# Approximate values from a learned model for materials that may not exist (not calculations)

ML-DFT (r2SCAN) run on GdMo2I3O11 (P2_1/c) finished: effective mass (holes) = 5.1 m_e
ML-r²SCAN+rVV10 with HSE06 band edges run on β-Zr2N2S(0001)/tetragonal Cu2ZnGeS4(001) interface finished: valence band offset (Zr2N2S relative to Cu2ZnGeS4) = -0.29 eV
ML-hybrid DFT (HSE06) run on Cs2Na3Br5 (P-1) finished: predicted band gap = 5.26 eV
ML-hybrid DFT (HSE06) run on BaCuInS3 (Cmcm), (011) surface plane, from the bulk band edges finished: ionization energy = 5.95 eV